Learned estimates of DFT results

Within ML-r²SCAN, CaMg2Bi (Pnma, No. 62) (remark: without LO-TO splitting) is found to have a highest optical phonon frequency at Γ of 261 cm⁻¹.
Within ML-r²SCAN, Hf2Zr4Ti3O18 (I-4m2, No. 119) (remark: without LO-TO splitting) is found to have a highest optical phonon frequency at Γ of 805 cm⁻¹.
Within ML-r²SCAN, NaBiMoO4(SO4) (I-4) (remark: without LO-TO splitting) is found to have a highest optical phonon frequency at Γ of 1074 cm⁻¹.
Mg8In2HgTe6Se6 (I4mm, No. 107) was studied in ML-r²SCAN (remark: without LO-TO splitting), where its highest optical phonon frequency at Γ equals 321 cm⁻¹.
Sr2La2Cr2Pb4O15 (I41/amd) was studied in ML-HSE (remark: without LO-TO splitting), where its highest optical phonon frequency at Γ equals 903 cm⁻¹.
Within ML-r²SCAN+rVV10, Si2GeTe7Se7S (I212121, No. 24) (remark: without LO-TO splitting) is found to have a highest optical phonon frequency at Γ of 516 cm⁻¹.
Within ML-r²SCAN, ordered Ga0.5Al0.5F3 (Imma, No. 74) (remark: without LO-TO splitting) is found to have a highest optical phonon frequency at Γ of 717 cm⁻¹.
scheelite-type NdAsO4 was studied in ML-r²SCAN (remark: without LO-TO splitting), where its highest optical phonon frequency at Γ equals 827 cm⁻¹.
Within ML-r²SCAN+rVV10, Pa6CuPd2C6S7 (R-3m, No. 166) (remark: without LO-TO splitting) is found to have a highest optical phonon frequency at Γ of 825 cm⁻¹.
Within ML-r²SCAN, YGe2Si6O (R-3m, No. 166) (remark: without LO-TO splitting) is found to have a highest optical phonon frequency at Γ of 584 cm⁻¹.
Within ML-r²SCAN, Ba2Pt3O9 (I23) (remark: without LO-TO splitting) is found to have a highest optical phonon frequency at Γ of 647 cm⁻¹.
C6H4HgN4O2 (P-1, No. 2) was studied in ML-r²SCAN+rVV10 (remark: without LO-TO splitting), where its highest optical phonon frequency at Γ equals 3205 cm⁻¹.
K6Np3Br4Cl8O6 (C222) was studied in ML-HSE (remark: without LO-TO splitting), where its highest optical phonon frequency at Γ equals 800 cm⁻¹.
BaPaSbO6 (P312, No. 149) was studied in ML-r²SCAN (remark: without LO-TO splitting), where its highest optical phonon frequency at Γ equals 672 cm⁻¹.
Sr2CuRuO6 (C2/m, No. 12) was studied in ML-r²SCAN+U (remark: without LO-TO splitting), where its highest optical phonon frequency at Γ equals 710 cm⁻¹.
Within ML-r²SCAN, Mn2Ge (Fm-3m) (remark: without LO-TO splitting) is found to have a highest optical phonon frequency at Γ of 223 cm⁻¹.